All results below come from a machine-learned surrogate that estimates what the named method would give; none is a calculation or measurement. Some random noise has been added.

Going by surrogate HSE06, the pair stabilization energy (energy saved by combining two neutral defects into a neutral complex) for silicon with the Mo interstitial sitting right next to a single P atom replacing Si should be about 0.6 eV.
Evaluating the stepwise interstitial binding energy for the Ta interstitial trapped by a complex of one vacancy and four Zn on adjoining lattice sites in silicon (remark: all defects neutral) with surrogate HSE06 gives about 1.46 eV.
If you need the binding energy (cost of moving the two defects far apart, all species neutral) for a defect pair in germanium with substitutional Si on the Ge site next to the Fe interstitial, surrogate HSE06 gives 0.0 eV.
The surrogate HSE06 data give the binding energy (cost of moving the two defects far apart, all species neutral) for Na at a site normally held by Ge paired with the Be-on-Si substitution at nearest-neighbour distance in SiGe, ordered as zinc blende (the real alloy is random) as 2.1 eV.
The surrogate HSE06 data give the pairing energy (isolated neutral defects minus neutral pair, positive if bound) for the 1NN complex of Br substituting for Ge with the As_Si substitutional defect in SiGe, ordered as zinc blende (the real alloy is random) as 1.50 eV.
At the surrogate HSE06 level, the pair stabilization energy (energy saved by combining two neutral defects into a neutral complex) for Ba on the Si sublattice next to the Zn_Si substitutional defect in SiGe is about 0.9 eV.
Going by surrogate HSE06, the pair dissociation energy (energy needed to split the neutral pair into isolated neutral defects) for vanadium at a site normally held by Si paired with an interstitial Fe atom at nearest-neighbour distance in SiGe, ordered as zinc blende (the real alloy is random) should be 1.6 eV.
The surrogate HSE06 number for the association energy (energy released on pairing, with all species neutral) of the first-neighbour pair formed by a single Pt atom replacing Ge and the Cl_Ge substitutional defect in Ge is 1.60 eV.
Within the surrogate HSE06 approximation, the defect-defect binding energy for P substituting for Ge and Ba substituting for Ge in adjacent positions in the SiGe, ordered as zinc blende (the real alloy is random) lattice (remark: all defects neutral) takes the value 1.3 eV.
In surrogate HSE06, the pair binding energy (neutral charge states, negative if unbound) associated with a complex of an extra Pd atom between lattice sites and substitutional Al on the Si site at nearest-neighbour separation in Si is 1.26 eV.
According to surrogate HSE06, the neutral-state binding energy for germanium containing Mo substituting for Ge and one N atom in an interstitial position as nearest neighbours equals 2.8 eV.
